Neither calculated nor measured, every value below is a machine-learned model's estimate of what the named method would find. Some random noise has been added.

System: a single N atom replacing P and substitutional Ag on the Ga site in adjacent positions in the zinc-blende GaP lattice; functional: ML-HSE06; pair binding energy (energy of the isolated neutral defects minus that of the neutral pair): 0.55 eV.
With exchange and correlation described by ML-HSE06, the pairwise binding energy for substitutional Se on the Mo site and an added B atom on top of the layer in adjacent positions in the monolayer MoTe2 lattice (remark: all defects neutral) is 0.8 eV.
[ML-HSE06] The pair dissociation energy (energy needed to split the neutral pair into isolated neutral defects) for a single N interstitial adjacent to the Mo interstitial in TiO2 (I41/amd) is 3.8 eV.
The predicted association energy (energy released on pairing, with all species neutral) for the Bi_O substitutional defect and the Nb-on-Y substitution in adjacent positions in the bixbyite Y2O3 lattice, using ML-HSE06, is 3.5 eV.
ML-HSE06 predicts the association energy (energy released on pairing, with all species neutral) for W at a site normally held by B immediately neighbouring Mn occupying one B site in BN (F-43m) to be 1.0 eV.
With ML-HSE06, the neutral binding energy (referenced to the two isolated neutral defects, positive if pairing is favoured) for substitutional Zr on the Mo site with an extra Cr atom on the monolayer as its nearest neighbour in monolayer MoSe2 is 1.6 eV.
[ML-HSE06] The defect binding energy (pair and separate parts all uncharged, positive means bound) for Cl at an interstitial site paired with a single Ag interstitial at nearest-neighbour distance in Ga2O3 is 2.56 eV.
Method: ML-HSE06; property: pairing energy (isolated neutral defects minus neutral pair, positive if bound); structure: rutile GeO2 containing interstitial Na and the O vacancy as nearest neighbours; value: about 1.0 eV.
Property: complex binding energy (sum of the two neutral formation energies minus that of the neutral pair); system: H at an interstitial site and substitutional Te on the N site in adjacent positions in the wurtzite AlN lattice; ML-HSE06 value: 0.0 eV.
We consider substitutional As on the Sn site adjacent to an extra Hf atom between lattice sites in SnO (P4/nmm), for which the ML-HSE06 neutral binding energy (referenced to the two isolated neutral defects, positive if pairing is favoured) is 2.74 eV.
The short answer is that the ML-HSE06 pairing energy (isolated neutral defects minus neutral pair, positive if bound) for Al occupying one Ce site as a nearest neighbour of Bi occupying one O site in fluorite CeO2 is 3.36 eV.
